Surrogate-model predictions

Oxygen-site nitrogen complexed with hafnium-site manganese in monoclinic HfO2 was studied in estimated HSE (remark: shallow levels aren't counted), where its charge-state transition level (0/−1) referenced to the VBM equals 2.25 eV.